Output of a DFT surrogate for known or invented materials (not simulated directly).

When tetragonal K₂LiSbS₄ in I4̄2m is calculated with ML-r2SCAN+rVV10 (remark: without LO-TO splitting), the top optical phonon is 404 cm⁻¹.
When tetragonal Ra₂CeO₄ in I4/mmm is calculated with ML-DFT-r2SCAN (remark: without LO-TO splitting), the top optical phonon is 519 cm⁻¹.
When orthorhombic ScTaO₄ in Pnc2 is calculated with ML-DFT-r2SCAN (remark: without LO-TO splitting), the top optical phonon is 838 cm⁻¹.
We ran ML-DFT-r2SCAN on monoclinic Pa₃In₂MoO₁₂ in C2 (remark: without LO-TO splitting) and found that its top optical phonon is 711 cm⁻¹.
When tetragonal SrGeAs₂ in I4̄2d is calculated with ML-r2SCAN+rVV10 (remark: without LO-TO splitting), the top optical phonon is 270 cm⁻¹.
We ran ML-HSEsol on Rb4LiHg8TeBr3Cl16 in P1 (remark: without LO-TO splitting) and found that its top optical phonon is 366 cm⁻¹.
We ran ML-DFT-r2SCAN on monoclinic TlAc(SeO₄)₂ in C2/m (remark: without LO-TO splitting) and found that its top optical phonon is 936 cm⁻¹.
We ran ML-r2SCAN+U on orthorhombic MgCrP₂O₇ in Pnma (remark: without LO-TO splitting) and found that its top optical phonon is 1241 cm⁻¹.
When orthorhombic PaTiNbPt in Pmn2₁ is calculated with ML-DFT-r2SCAN (remark: without LO-TO splitting), the top optical phonon is 249 cm⁻¹.
We ran ML-DFT-r2SCAN on monoclinic C₆H₂N₁₀O₁₀ in P2₁/c (remark: without LO-TO splitting) and found that its top optical phonon is 2938 cm⁻¹.
When monoclinic Li₂(BO₃)(OH) in P2₁/c is calculated with ML-r2SCAN+rVV10 (remark: without LO-TO splitting), the top optical phonon is 3265 cm⁻¹.
When tetragonal Ca₂TaFeCo₂O₉ in I4₁22 is calculated with ML-r2SCAN+U (remark: without LO-TO splitting), the top optical phonon is 796 cm⁻¹.
When ZnAg2S2 in Pnma is calculated with ML-r2SCAN+rVV10 (remark: without LO-TO splitting), the top optical phonon is 337 cm⁻¹.
We ran ML-r2SCAN+rVV10 on tetragonal HoScSe in P4/nmm (remark: without LO-TO splitting) and found that its top optical phonon is 248 cm⁻¹.
We ran ML-DFT-r2SCAN on tetragonal SrHfTiO₅ in P4̄b2 (remark: without LO-TO splitting) and found that its top optical phonon is 851 cm⁻¹.
When trigonal LuSnNbO₆ in P3̄1c is calculated with ML-DFT-r2SCAN (remark: without LO-TO splitting), the top optical phonon is 740 cm⁻¹.
When tetragonal Sc₅Te₃Se₂Br₅O₂₀ in P4/mmm is calculated with ML-DFT-r2SCAN (remark: without LO-TO splitting), the top optical phonon is 956 cm⁻¹.
We ran ML-DFT-r2SCAN on monoclinic Tl₂Pt(CO)₄ in P2₁/c (remark: without LO-TO splitting) and found that its top optical phonon is 2029 cm⁻¹.
We ran ML-r2SCAN+U+rVV10 on BaO2 in P-3m1 (remark: without LO-TO splitting) and found that its top optical phonon is 959 cm⁻¹.
When monoclinic BiCu₂SbS₄ in Cm is calculated with ML-DFT-r2SCAN (remark: without LO-TO splitting), the top optical phonon is 324 cm⁻¹.
When monoclinic Sr₆Al₃Br₅N₂O₁₅ in C2/m is calculated with ML-DFT-r2SCAN (remark: without LO-TO splitting), the top optical phonon is 1587 cm⁻¹.
When triclinic Pr₂W₃O₁₂ in P1̄ is calculated with ML-DFT-r2SCAN (remark: without LO-TO splitting), the top optical phonon is 970 cm⁻¹.
When tetragonal CuZn₂GaSe₄ in I4̄2m is calculated with ML-DFT-r2SCAN (remark: without LO-TO splitting), the top optical phonon is 242 cm⁻¹.
When orthorhombic Tl₂Ag₄P₃ in Pmmn is calculated with ML-DFT-r2SCAN (remark: without LO-TO splitting), the top optical phonon is 336 cm⁻¹.